ML estimates for materials that may not exist (not calculations):

When K2Rb3W6Se6S6 [Pmmm] is calculated with ML-r²SCAN+rVV10 shifted to the HSE06 gap, the birefringence at 589 nm is 0.36.